- Hg2TeO5 in Cmcm, No. 63: ML-DFT-HSE06 predicted VBM–CBM gap 1.41 eV
- NiRbO2 in P-1, No. 2: ML-DFT-r2SCAN (remark: without LO-TO splitting) highest Γ-point phonon frequency 715 cm⁻¹
- bilayer Mo3S4: ML-r2SCAN+rVV10 (remark: this method failed a lab check) separation work 0.384 J/m^2
- glassy Te0.51Ge0.35Se0.14: ML-DFT-HSE06 (remark: a learned potential made the glass) predicted energy gap excluding band tails 1.34 eV
- SiGe (Ge fraction 0.3125)/Si0.125Ge0.84375Sn0.03125 heterojunction on In0.3125Al0.25Ga0.4375As(110): ML-HSE06 + spin-orbit coupling (remark: this method failed a lab check) CBO (Si0.125Ge0.84375Sn0.03125 − Si0.6875Ge0.3125) 0.13 eV
- CuRhAs in Pnma: ML-DFT (LDA) bulk modulus B 187 GPa
- N2H5BF4 in C2/c, No. 15: ML-r2SCAN+rVV10 rigidity modulus 9.6 GPa
- Ti4AuAgCa2O12 in P42/nmc, No. 137: ML-DFT-r2SCAN isotope-pure κph at T = 300 K, averaged over directions (BTE, r2SCAN) 2.91 W m-1 K-1